# Estimates from a network trained on simulations for materials that may not exist (not simulated directly)

With ML-r²SCAN+rVV10 with HSE06 band edges, we obtain for tetragonal FePt (100)/orthorhombic RuAl2 (111) (remark: this method failed a lab check) an electron barrier of 0.83 eV.